Rough figures, taken from calculations and perturbed at random

zircon, ZrSiO4, interstitial H / approximate HSE06 / transition level for +1/-1 relative to the VBM: 5.05 eV
diamond cubic Si (Fd-3m), complex of a single Zn atom replacing Si and a single Sn atom replacing Si at nearest-neighbour separation / approximate HSE06 / pair binding energy for a Fermi level at the valence band's top: 0.35 eV
2H-AlN, first-neighbour pair formed by the Be-on-Al substitution and the Li_Al substitutional defect / approximate HSE06 / ε(0/-1) − E_V: 0.89 eV
A-La2O3, vacant O site beside an O vacancy / approximate HSE06 (remark: v_O–v_O(+4) may not be converged) / energy of the +4/+3 transition below the conduction band bottom: 2.27 eV
SiC (P63mc), diffusing Zn interstitials with charge +2, 4H / approximate HSE06 / activation energy for migration (within the (0 0 1) plane): 1.65 eV
monoclinic ZrO2 (P21/c), F at an interstitial site next to Ge at a site normally held by Zr / approximate HSE06 (remark: Ge_Zr–F_i(+2) can rearrange into a lower defect; Ge_Zr–F_i can rearrange into a lower defect; the host may rearrange around Ge_Zr–F_i(+2)) / ε(+2/0) referenced to the valence band edge: 0.41 eV
β-Si3N4, +2 state of mobile interstitial Ge / approximate r2SCAN / hopping barrier for long-range diffusion (along [0 0 1]): 0.1 eV
crystalline InGaZnO4, with Ga and Zn ordered in rows, nearest-neighbor pair of zinc on the gallium site and a Mg_Zn substitution / approximate HSE06 / binding energy for Mg_Zn(0) + Zn_Ga(-1) → Mg_Zn–Zn_Ga(-1): 0.01 eV
cubic BAs, Be_B-V_B pair / approximate HSE06 / binding energy (positive if they attract) (Fermi level at mid-gap): 0.06 eV
diamond-cubic Ge (Fd3̄m, no. 227), interstitial vanadium diffusion, q=+1, unpaired electrons: 4 / approximate DFT (r2SCAN) / 3D migration barrier: 0.55 eV
quartz-type GeO2, complex of Al on the Ge site and a F atom occupying an O site / approximate HSE06 (remark: Al_Ge–F_O(-2) is lower with its parts further apart) / stabilization energy of the pair in Al_Ge(-1) + F_O(-1) → Al_Ge–F_O(-2): -0.79 eV
W, Sn_W–V_W pair, bcc / approximate r2SCAN / migration enthalpy (in all three dimensions): 2.57 eV
wurtzite GaN, Li atom occupying a Ga site beside an As atom occupying a N site / approximate HSE06 (remark: As_N–Li_Ga(+2) can rearrange into a lower defect; As_N–Li_Ga(+2) has rearranged away from the named sites; As_N–Li_Ga can rearrange into a lower defect) / +2/+1 ionization level above the VBM: 1.26 eV
m-HfO2, complex of N on the O site and Si at a Hf site / approximate HSE06 (remark: some electrons of N_O–Si_Hf(-3) may be the host's own; some electrons of Si_Hf(-2) may be the host's own) / complex binding energy for total charge -3: -0.75 eV
ZnSe (F-43m), Cl migration by the vacancy mechanism, zinc-blende, on Se's site, paired with a vacancy of Se, charge +1 / approximate HSE06 / migration barrier (in all three dimensions): 2.78 eV
β-Ga2O3, nearest-neighbor pair of a Zn_Ga substitution and an In_Ga substitution / approximate HSE06 / ε(0/-1) above the valence band maximum: 0.73 eV
alpha-quartz SiO2, P_Si-S_O pair / approximate HSE06 / transition level above valence band (+2/+1): -0.06 eV
α-Al2O3, Si on Al's site next to interstitial O / approximate HSE06 / energy gain upon Si_Al(+1) + O_i(-2) → Si_Al–O_i(-1): 1.09 eV
rutile TiO2, Sb atom at an interstitial site in the +5 charge state / approximate r2SCAN (remark: r2SCAN's barrier changed by -0.58 eV from the smaller supercell to the larger, so it may not be converged in the cell's size) / migration enthalpy (within the (0 0 1) plane): 1.67 eV
bulk 2H-WS2, mobile interstitial As, q = +1, unpaired electrons: 2 / approximate r2SCAN (remark: r2SCAN's barrier changed by -0.22 eV from the smaller supercell to the larger, so it may not be converged in the cell's size) / activation energy for migration (within the (0 0 1) plane): 0.15 eV
molybdenite (MoS2) (P63/mmc), Nb on Mo's site next to a vacancy of Mo / approximate HSE06 / thermodynamic -1/-2 level above the valence band: 0.99 eV
wurtzite ZnO, nearest-neighbour configuration of substitutional Mg on the Zn site and a single Zn interstitial / approximate HSE06 (remark: Mg_Zn–Zn_i(+2) has rearranged away from the named sites) / binding energy (positive if they attract) (Mg_Zn(0) + Zn_i(+2) → Mg_Zn–Zn_i(+2)): 0.03 eV
TiC (Fm-3m), N migration by the vacancy mechanism, rock-salt, on C's site, paired with a vacancy of C / approximate r2SCAN / energy barrier for diffusion (excluding formation) (in all three dimensions): 3.46 eV
zinc-blende GaAs, Cu_Ga-In_Ga pair / approximate HSE06 / location of ε(0/-1) above the valence band edge: 0.27 eV
zinc-blende InP, vacancy left by a missing P atom and the N-on-P substitution side by side / approximate HSE06 / binding energy (positive if they attract) (Fermi level at mid-gap): 0.17 eV
rock-salt MgO, V_Mg-V_O complex / approximate HSE06 / binding energy of the pair in charge state +1: 2.15 eV
bixbyite Y2O3, As_int in the -1 charge state / approximate HSE06 / migration enthalpy (in all three dimensions): 1.17 eV
BN (F-43m), interstitial H beside Mg at a B site / approximate HSE06 / energy lowering upon pairing, Mg_B(-1) + H_i(+1) → Mg_B–H_i(0): 1.8 eV
bixbyite In2O3 (Ia-3), complex of a Ge_In substitution and Hf in place of one In atom / approximate HSE06 / pair binding energy at total charge +2: -0.09 eV
CaF2, -1 state of Au on interstitial sites, fluorite-type / approximate r2SCAN (remark: In r2SCAN a form with the displaced host atom further from the guest, or the host further rearranged, lies up to 0.6 eV below the lowest compact form; The lowest form's or the saddle's largest moves, in the smaller cell and then in HSE06, add up to over 0.8 Å, so HSE06's value is less sure) / migration barrier (within the (1 1 1) plane): 0.1 eV
AlAs (F-43m), vacancy-mediated antimony diffusion, zinc-blende, on As's site, paired with a vacancy of As, charge -1 / approximate HSE06 / migration barrier (in all three dimensions): 2.61 eV
cubic Sc2O3 (Ia-3), F in place of one O atom / approximate HSE06 / E(0/-1) − E_VBM: 5.11 eV